Values estimated by a neural network (not first-principles results)

crystal; space group; case; theory; remark; result
BiBeSiNO6; Pca21; -; ML-DFT-r2SCAN; -; shear modulus of elasticity 41.7 GPa
Mg7InGa5; No. 44; neutral gallium monovacancy, Ga-rich growth conditions; ML-DFT-r2SCAN; -; defect formation energy 0.33 eV
melt-quenched amorphous Hf0.62Al0.2Zr0.12Si0.06O1.36N0.36; -; -; ML-r²SCAN+rVV10; a learned potential made the glass; Young's modulus (Y) 155 GPa
Fr3CoH6; No. 225; -; ML-DFT-r2SCAN; -; electron effective mass 0.66 m0
amorphous Al63Y23La8Se6 oxide; -; -; an ML model of a learned potential; -; mass per unit volume 3.95 g/cc
CoSi2(111)–1L MoTe2 interface; -; -; ML-r²SCAN+rVV10 with HSE06 band edges; this method failed a lab check; Φ_Bn 1.08 eV
VMn3Ir4; Pmmm; -; ML-DFT-r2SCAN; -; bulk modulus B 228 GPa
Ba12Y2BN3; No. 117; -; ML-DFT-r2SCAN; without LO-TO splitting; maximum zone-center phonon frequency (no LO-TO splitting) 448 cm^-1
In2TiO5 (indium titanate); No. 62; oxygen-site chlorine, optimal growth conditions for forming the defect; ML-r²SCAN with HSE06 band edges; further charges may be stable; defect formation energy E^f for a mid-gap Fermi level 0.30 eV
BiGaTe; Cm; interstitial H, in the growth that favours it most; ML-r²SCAN+rVV10 with HSE06 band edges; further charges may be stable; defect formation energy E^f for a mid-gap Fermi level 1.41 eV
Al0.5625Ga0.4375N/In0.25Al0.4375Ga0.3125N on AlN(0001); -; -; ML-HSE06 + SOC; this method failed a lab check; ΔE_v (Al0.5625Ga0.4375N relative to In0.25Al0.4375Ga0.3125N) -0.55 eV
P4/mmm TiAlN2(001) [rock salt (100)] on C2221 Y3TaO7(010); -; -; ML-r²SCAN+rVV10; this method failed a lab check; work of interfacial separation 1.35 J/m²